Estimated by a model fitted to DFT

IrGe(011) on top of LaMg3(100) by ML-estimated r²SCAN+rVV10 => work of separation per unit area 2.94 J/m²
R-3m Bi3Se4(0001) on Pnma GeS(100) by ML-estimated r²SCAN+rVV10 (remark: this method failed a lab check: work of separation) => work of separation per unit area 0.28 J/m²
HfN(100) on top of MgTiO3(01-12) by ML-estimated r²SCAN+rVV10 (remark: this method failed a lab check: work of separation) => work of separation per unit area 1.5 J/m²
BaNbO3(110) on top of Fe(110) by ML-estimated r²SCAN+rVV10 => work of separation per unit area 2.05 J/m²
P-62m Pt2Ge(11-21) on Pm-3m BaMoO3(111) by ML-estimated r²SCAN+rVV10 => work of separation per unit area 3.1 J/m²
Pbam Y4C5(010) on Pnnm Ti2Se(100) by ML-estimated r²SCAN+rVV10 => work of separation per unit area 2.85 J/m²
I4/m Zr5Te4(100) on Fm-3m NiSi2(110) by ML-estimated r²SCAN+rVV10 => work of separation per unit area 1.16 J/m²
P-3m1 TiSe2(0001) on Pnma BaCO3(100) by ML-estimated r²SCAN+rVV10 (remark: this method failed a lab check: work of separation) => work of separation per unit area 0.29 J/m²
Y(0001) on HfO2(−111) (baddeleyite structure) by ML-estimated r²SCAN+rVV10 (remark: this method failed a lab check: a work of adhesion's change between two substrates) => interface separation energy 1.95 J/m²
CdTe(100) on top of ilmenite-type CaSnO3(0001) by ML-estimated r²SCAN+rVV10 => work of separation per unit area 0.55 J/m²
Al(111) on TiAl-ended Ti3AlN(111) (antiperovskite structure) by ML-estimated r²SCAN+rVV10 (remark: this method has passed no lab check, and failed one on pairs that react) => interface separation energy 3.16 J/m²
CuGaTe2(110) on top of BaMgF4(010) by ML-estimated r²SCAN+rVV10 => work of separation per unit area 0.38 J/m²